Neural-network predictions:

[ML-r2SCAN] tetragonal NdPtSn₃ (I4̄m2): formation enthalpy = -0.59 eV/atom
[ML-r²SCAN with HSE06 band edges] CdSe(0001)/Zr₂Ni interface (remark: this method failed a lab check): electron Schottky barrier = -0.52 eV
[ML-r²SCAN+rVV10] orthorhombic Pd₂B(110)/tetragonal Ba₂SnO₄(001) interface (remark: this method failed a lab check): ideal work of separation = 1.03 J/m^2
[ML-r²SCAN+rVV10] antifluorite-type Li₂O(110)–Sb(0001) interface (remark: this method failed a lab check): ideal work of separation = 0.35 J/m^2